Surrogate-model predictions

monoclinic HfO2, phosphorus in place of one oxygen atom paired with tin on the hafnium site by surrogate HSE06 → binding energy (positive if they attract) (P_O(+7) + Sn_Hf(0) → P_O–Sn_Hf(+7)) 0.09 eV
3C-SiC, Ni_i interstitial beside an Ag atom occupying a Si site by ML-HSE06 → binding energy (positive if they attract) (Fermi level at mid-gap) 1.71 eV